Task: estimate the ML-r2SCAN with HSE06 band edges result for a native cadmium interstitial in tetragonal AlInCdSe<sub>4</sub> in I-4 (in the growth that favours it most) (remark: further charges may be stable).
Answer: defect formation energy E^f for a mid-gap Fermi level 0.94 eV

Q: What does ML-DFT (r2SCAN) give for a dilute In solute in Pt?
A: The solution energy relative to the elemental solute is -1.69 eV.